Neural-network predictions for materials that may not exist (not first-principles results):

Hf<sub>3</sub>Fe<sub>4</sub>Ir<sub>5</sub>Pt<sub>8</sub> in Amm2, no. 38 | ML-PBEsol + spin-orbit coupling | ρ(300 K): 48 μΩ-cm
1L-Sb<sub>2</sub>Te<sub>3</sub> contacted by Bi(01-12) | ML-r2SCAN+rVV10 with HSE06 band edges (remark: this method failed a lab check) | n-type Schottky barrier: -0.15 eV
Sc<sub>6</sub>Rh<sub>5</sub>Zn in Cmmm, no. 65 | ML-DFT (r2SCAN) | estimated band-gap energy: 0.00 eV
Ta<sub>3</sub>TiZnN<sub>2</sub>O<sub>2</sub> in P2/m, no. 10 | ML-DFT (PBEsol) | estimated band-gap energy: 0.00 eV
PdZn–AlN(0001) interface | ML-DFT (r2SCAN) | interface energy: 2.14 J m-2
Ce<sub>3</sub>Ta<sub>2</sub>Sn<sub>4</sub>N<sub>2</sub> in I4/mmm, no. 139 | ML-DFT (r2SCAN) | shear modulus: 45.0 GPa
(100)-oriented NdP<sub>3</sub>O<sub>9</sub> surface in C222<sub>1</sub>, no. 20, from the bulk band edges | ML-hybrid DFT (HSE06) (remark: 4f levels left out) | ionization energy: 9.88 eV
La<sub>7</sub>Rh<sub>2</sub>Ge<sub>2</sub> in Imm2, no. 44 | ML-DFT (r2SCAN) | estimated band-gap energy: 0.00 eV
TcPtGa in Aem2, no. 39 | ML-DFT (r2SCAN) | bulk modulus K: 225 GPa
AlF3 in Pmc21 | ML-DFT (r2SCAN) | ε<sub>s</sub>: 4.61
LaZn<sub>5</sub>–CdZnTe<sub>2</sub>(110) interface | ML-DFT (r2SCAN) | interface energy: 0.17 J m-2
(100)-oriented ZrN surface in Fm-3m, no. 225 | an ML model of the study of adsorption in HSE06 (starting from r2SCAN's structures) | O adsorption energy (HSE06): -0.82 eV